Ag2BeSnSe4 (space group I-4), Cr on Sn's site
functional: ML-r²SCAN+rVV10 with HSE06 band edges
remark: further charges may be stable
transition level ε(+/0) measured from the VBM: 0.2 eV

rhombohedral PtS₂ (space group R3̄m), V_S center
functional: ML-DD-RSH-CAM
remark: further charges may be stable
transition level ε(+/0) measured from the VBM: 0.5 eV